Machine-learning estimates, not calculations

beta-silicon carbide, pair made of a Lu atom occupying a C lattice site and a Lu atom occupying a Si lattice site by estimated HSE06 hybrid DFT -> binding energy (positive if they attract) (Lu_C(+2) + Lu_Si(-1) → Lu_C–Lu_Si(+1)) 2.2 eV
monoclinic HfO2 (P21/c), interstitial Co next to interstitial Fe by estimated HSE06 hybrid DFT -> binding energy (positive if they attract) (Co_i(-1) + Fe_i(0) → Co_i–Fe_i(-1)) 0.61 eV
diamond cubic silicon (Fd-3m), pair made of substitutional N and substitutional W by ML-predicted HSE06 hybrid DFT -> binding energy (positive if they attract) (N_Si(0) + W_Si(0) → N_Si–W_Si(0)) 2.04 eV
β-gallia (C2/m), pair made of an Al atom occupying a Ga lattice site and a N atom occupying an O lattice site by ML-estimated HSE06 hybrid DFT -> binding energy (positive if they attract) (Al_Ga(0) + N_O(+3) → Al_Ga–N_O(+3)) -0.31 eV